Source of all values: a machine-learned model estimating the named method's output, not calculations or measurements. Some random noise has been added.

Here the binding energy (positive if they attract) (between neutral defects) for Mn on Ge's site next to interstitial Mn in diamond-cubic Ge (Fd-3m) is given by ML-estimated HSE06 as 2.57 eV.
Property: work of separation (relaxed, with the impurity staying on whichever surface gives the lower energy); system: an interface holding an amount of B equivalent to 0.37 ML between Co(0001) and fluorite-type ThO₂(111) (remark: not checked against measurements); ML-estimated r2SCAN value: 1.8 J m⁻².
For Au(111) on rock salt-type NbC(110) with F at 4.0 atoms per nm² where the two meet (remark: this method has passed no lab check, and failed one on pairs that react), the work of separation expected from ML-estimated r2SCAN+rVV10 is about 1.5 J m⁻².
ML-estimated r2SCAN puts the best-site segregation energy for one Cr atom in an interstitial position where Nb₃Au₂ meets Ge(111) (remark: an idealized interface) at about -2.5 eV.
According to ML-estimated HSE06, the binding energy E_b (isolated defects minus complex) for neutral defects for the vacancy-palladium pair (Va_Al–Pd_Al) in rhombohedral LaAlO3 equals about 1.51 eV.
The ML-estimated HSE06 prediction for the incremental binding energy (separate cluster and interstitial minus the combined complex, all neutral) of the defect in Ge made by adding interstitial Ag to a single SeV defect is 3.2 eV.
The interfacial dopant segregation energy for substitutional Bi at the interface that SiGe(100) forms with VRh₃ (remark: an idealized interface), according to ML-estimated r2SCAN, is about -1.3 eV.
In the case of interstitial Mo located at the Si₃Ge(001)/a-Ta₀.₈B₀.₂O₂.₃ boundary (remark: an idealized interface; a learned potential made the glass), the best-site segregation energy (interface minus semiconductor interior) from ML-estimated r2SCAN is about 0.28 eV.
The ML-estimated r2SCAN functional places the segregation energy (minimum dopant energy over interface sites minus its energy within the semiconductor) for an extra Ni atom between lattice sites where Cd meets Si(110) (remark: an idealized interface) at -0.68 eV.
When an interstitial Sc atom at the Ru/SiGe(100) interface (remark: an idealized interface) is treated with ML-estimated r2SCAN, the interface segregation energy (referenced to the dopant inside the semiconductor, negative if the best interface site attracts it) is about -1.9 eV.
ML-estimated r2SCAN+rVV10 relaxed interfacial work of separation for W(110) bonded to fluorite-type CaF₂(111) with N at 3.9 atoms per nm² in between (remark: this method failed a lab check: a work of adhesion's change between two substrates): about 0.7 J m⁻².
When an interstitial Nb atom at an interface site in the Mo₈P₅/Si(111) stack (remark: an idealized interface) is treated with ML-estimated r2SCAN, the segregation energy per dopant atom is -2.3 eV.
ML-estimated HSE06 puts the binding energy Eb for neutral pair from neutral constituents (> 0 is attractive) for an interstitial C atom next to an interstitial vanadium atom in zinc-blende GaP (F4̄3m) at 3.0 eV.
For one N atom in place of a host Si atom at the Si(110) face beneath a layer of Ta (remark: an idealized interface), we find the ML-estimated r2SCAN best-site segregation energy (interface minus semiconductor interior) to be -4.33 eV.
With ML-estimated r2SCAN, the bulk-to-interface transfer energy (dopant energy at the best interface site minus that in the semiconductor) for an extra Fe atom between lattice sites at the interface between HfSi₂ and SiGe(100) (remark: an idealized interface) is about -3.0 eV.
Going by ML-estimated r2SCAN+rVV10, the relaxed interfacial work of separation for Ag(111) on Ru-terminated caesium chloride-type RuSi(111) with 13.7 atoms of Mg per square nanometre between them (remark: this method has passed no lab check, and failed one on pairs that react) should be 2.23 J m⁻².
ML-estimated r2SCAN predicts the work of separation (relaxed, with the impurity staying on whichever surface gives the lower energy) for Ru(0001) deposited over Al at a dose of 8.6e14 cm^-2 on tugarinovite-type MoO₂(-101) (remark: not checked against measurements) to be 1.6 J m⁻².
Evaluating the Eb for neutral pair from neutral constituents (> 0 is attractive) for a Sc–Ta defect pair (Sc(B)–Ta(i)) in boron nitride (F-43m) with ML-estimated HSE06 gives 1.2 eV.
